Wherever a method is named below, the value is a machine-learned estimate of what it would give, not a calculation or measurement. Some random noise has been added.

Method: estimated HSE06; property: binding energy (positive if they attract) (between neutral defects); structure: Ga on Si's site next to Na on Si's site in diamond cubic Si (Fd-3m); value: 0.86 eV.
Result for a S–C defect pair (Sᵢ–C_Ge) in zinc-blende SiGe (an ordered alloy), estimated HSE06 level, binding energy (positive if they attract) (between neutral defects): about 1.0 eV.
The Eb (neutral defects, positive if bound) that estimated HSE06 assigns to a pair made of a niobium dopant on a silicon site and a gold dopant on a silicon site in zincblende SiGe (an ordered alloy) is 1.1 eV.
Evaluating the binding energy (positive if they attract) (between neutral defects) for a defect pair of a phosphorus-for-silicon substitution and an interstitial cobalt atom in zinc blende Si₀.₅Ge₀.₅ (an ordered alloy) with estimated HSE06 gives 0.6 eV.
The estimated HSE06 functional places the binding energy (positive if they attract) (between neutral defects) for Mo on Ge's site next to interstitial Ni in diamond-cubic Ge (Fd-3m) at about 0.88 eV.
Evaluating the binding energy of the complex (energy cost of separating the pair) for neutral pair from neutral constituents for As on Si's site next to Mn on Ge's site in zinc-blende SiGe (F-43m, an ordered alloy) with estimated HSE06 gives 1.7 eV.
Our estimated HSE06 estimate of the pairing energy (neutral defects, energy cost of separating the pair) for the Zn_{Si}-Ba_{Ge} associate in zinc-blende Si0.5Ge0.5 (atomically ordered alloy) is 1.67 eV.
